ML-r2SCAN+rVV10 gives CaLa₃Te₄ (Pm3̄m) an estimated band gap Eg of 0.00 eV.

ML-r2SCAN+rVV10 with HSE06 band edges gives monoclinic Bi₂In₄S₉(100) on tetragonal Cu₂HgSiTe₄(110), coincidence cell 3 a valence-band offset (Bi₂In₄S₉ minus Cu₂HgSiTe₄) of -1.82 eV.

ML-r2SCAN with HSE06's shift predicts that melt-quenched amorphous Te-In-Ge (11 at.% In and 5 at.% Ge, balance Te) (remark: a learned potential made the glass; this method failed a lab check) has an estimated band gap energy by the Tauc method of 0.60 eV.

ML-r²SCAN predicts that a (0001) slab of ZnSnS₂ (R3̄m) has a VBM depth below vacuum of 4.52 eV.